{"formula": "K3Ca2PaSe6", "sg": "No. 12", "xc": "ML-HSE06 hybrid DFT", "ε_∞": 4.5}
{"formula": "Zr2Ti3Si3O16", "sg": "No. 161", "xc": "ML-HSE06 hybrid DFT", "ε_∞": 3.9}